Surrogate-model predictions

ML-hybrid DFT (HSE06) gives the P_Si-As_O complex in α-quartz SiO2 (P3221, trigonal) (remark: shallow levels aren't counted) a (2+/1+) thermodynamic transition level below the conduction band edge of 6.4 eV.
ML-predicted hybrid DFT (HSE06) predicts that the Cr_i-Zn_Ge complex in α-quartz GeO2 (P3121, trigonal) has an E_bind (> 0 is attractive) for Zn_Ge¹⁻ + Cr_i²⁺ -> (Zn_Ge–Cr_i)¹⁺ of 3.26 eV.
ML-hybrid DFT (HSE06) predicts that Ta on B's site next to interstitial F in BN (F-43m) (remark: shallow levels aren't counted) has a (1+/0) thermodynamic transition level above the valence band edge of 3.96 eV.
estimated hybrid DFT (HSE06) predicts that the Hf_Zr-B_Zr complex in ordered Hf0.5Zr0.5O2 (Pc, monoclinic) (an ordered alloy) has an E_bind (> 0 is attractive) for B_Zr³⁻ + Hf_Zr¹⁻ -> (B_Zr–Hf_Zr)⁴⁻ of 0.16 eV.